Neural-network predictions for materials that may not exist (not simulated directly).

NdRhO3(100)/rhombohedral Al2O3(0001) interface
functional: ML-r2SCAN+rVV10 with HSE06 band edges
remark: 4f levels left out
valence band step from the substrate to the film: 1.42 eV

F-43m CdTe(110) on C2/m Ga2O3(100)
functional: ML-r2SCAN+rVV10 with HSE06 band edges
valence band step from the substrate to the film: 2.54 eV

NiO(100)/Si(111) interface
functional: ML-r2SCAN+rVV10 with HSE06 band edges
valence band step from the substrate to the film: -1.64 eV

P63/mmc SrIn2P2(0001) on Fd-3m Si(111)
functional: ML-r2SCAN+rVV10 with HSE06 band edges
valence band step from the substrate to the film: 0.45 eV

MgTa2O6(100)/Ba2In2O5(100) interface
functional: ML-r2SCAN+rVV10 with HSE06 band edges
valence band step from the substrate to the film: -1.95 eV

hexagonal CdSe(11-20)/BaTe3(001) interface
functional: ML-r2SCAN+rVV10 with HSE06 band edges
valence band step from the substrate to the film: 0.02 eV

AlInP2(100) [zincblende (110)]/AgYTe2(001) interface, fit 2
functional: ML-r2SCAN+rVV10 with HSE06 band edges
valence band step from the substrate to the film: -0.42 eV

Sr3BiN(100)/AlSb(100) interface, fit 2
functional: ML-r2SCAN+rVV10 with HSE06 band edges
valence band step from the substrate to the film: 0.38 eV

AlSb(110)/SrBi2O4(100) interface
functional: ML-r2SCAN+rVV10 with HSE06 band edges
valence band step from the substrate to the film: 2.43 eV

Li2S(111)/SrF2(111) interface
functional: ML-r2SCAN+rVV10 with HSE06 band edges
valence band step from the substrate to the film: 4.45 eV

SnF4(001)/InGaAs2(100) [zincblende (110)] interface
functional: ML-r2SCAN+rVV10 with HSE06 band edges
valence band step from the substrate to the film: -5.59 eV

LaCuO2(01-12)/Ba2ZrO4(110) interface
functional: ML-r2SCAN+rVV10 with HSE06 band edges
valence band step from the substrate to the film: 0.82 eV

LiH(100)/CdTe(110) interface
functional: ML-r2SCAN+rVV10 with HSE06 band edges
valence band step from the substrate to the film: -0.66 eV

Sc2O3(110)/TiO2(110) [P4_2/mnm] interface, fit 3
functional: ML-r2SCAN+rVV10 with HSE06 band edges
valence band step from the substrate to the film: -0.33 eV

MgCl2(0001)/cubic CdS(110) interface
functional: ML-r2SCAN+rVV10 with HSE06 band edges
valence band step from the substrate to the film: -2.46 eV

SrHCl(001)/InP(110) interface
functional: ML-r2SCAN+rVV10 with HSE06 band edges
valence band step from the substrate to the film: -1.61 eV

P-3m1 SrZn2As2(0001) on Fddd RuAl2(001)
functional: ML-r2SCAN+rVV10 with HSE06 band edges
valence band step from the substrate to the film: -0.62 eV

MoSe2(0001)/SrAu2O4(110) interface
functional: ML-r2SCAN+rVV10 with HSE06 band edges
valence band step from the substrate to the film: 1.04 eV

Mg2Si(110)/CaMg2Sb2(10-11) interface
functional: ML-r2SCAN+rVV10 with HSE06 band edges
valence band step from the substrate to the film: 0.27 eV

RhF3(10-14)/cubic LaAlO3(110) interface
functional: ML-r2SCAN+rVV10 with HSE06 band edges
valence band step from the substrate to the film: 0.11 eV

I4/mmm Li2CN2(101) on C2/c BiVO4(110)
functional: ML-r2SCAN+rVV10 with HSE06 band edges
valence band step from the substrate to the film: 1.09 eV

SrMg2Sb2(0001)/Mg3Sb2(10-11) interface
functional: ML-r2SCAN+rVV10 with HSE06 band edges
valence band step from the substrate to the film: -0.23 eV

CuInO2(11-20)/cubic GaN(110) interface
functional: ML-r2SCAN+rVV10 with HSE06 band edges
valence band step from the substrate to the film: 0.73 eV

MgGeAs2(001)/CaSe(100) interface, fit 2
functional: ML-r2SCAN+rVV10 with HSE06 band edges
valence band step from the substrate to the film: 1.11 eV

TlInTe2(110)/BaO2H2(001) interface
functional: ML-r2SCAN+rVV10 with HSE06 band edges
valence band step from the substrate to the film: 2.48 eV

R-3m LiRhO2(10-14) on Ia-3d Gd3In5O12(100)
functional: ML-r2SCAN+rVV10 with HSE06 band edges
remark: 4f levels left out
valence band step from the substrate to the film: 1.40 eV

Ge2ON2(110)/PbSe(111) interface
functional: ML-r2SCAN+rVV10 with HSE06 band edges
valence band step from the substrate to the film: -2.40 eV

MgO2H2(0001)/AgYTe2(001) interface
functional: ML-r2SCAN+rVV10 with HSE06 band edges
valence band step from the substrate to the film: -2.53 eV

Bi2Te2S(0001)/Bi2Se3(0001) interface
functional: ML-r2SCAN+rVV10 with HSE06 band edges
valence band step from the substrate to the film: 0.35 eV

K3Sb(0001)/cubic CdSe(110) interface
functional: ML-r2SCAN+rVV10 with HSE06 band edges
valence band step from the substrate to the film: 1.48 eV

Ge(111)/SrNb2O6(010) interface
functional: ML-r2SCAN+rVV10 with HSE06 band edges
valence band step from the substrate to the film: 4.02 eV

I4/mcm TlInTe2(211) on I41/a BaAu2O4(101)
functional: ML-r2SCAN+rVV10 with HSE06 band edges
valence band step from the substrate to the film: 1.48 eV